# Learned estimates of DFT results

We ran ML-r2SCAN+rVV10 on P18H34Ge4S2 (P-1) and found that its estimated least direct gap is 3.2 eV.